amorphous Nb0.6Ti0.4O1.4N0.6 on GaN; ML-r²SCAN with hybrid band edges (remark: a learned potential made the glass; this method failed a lab check); conduction band offset (barrier for electrons) 0.12 eV
TlCu(SO4)(OH) in P21/m, No. 11; ML-HSE06, on the structure from r²SCAN+U; ε∞ (HSE06) 3.20
interface of Al0.375In0.625As with GaSb0.75As0.25 on a (110) InAs0.4375P0.5625 substrate; ML-HSE06+SOC (remark: this method failed a lab check); valence band offset ΔEv (positive if lower in GaAs0.25Sb0.75) -0.73 eV
amorphous SiO2/HfO2 with an oxide layer of 75% In and 25% Ti; ML-r²SCAN (remark: a learned potential made the glass; this method failed a lab check; the HfO2 is largely crystalline); ΔVT -0.111 V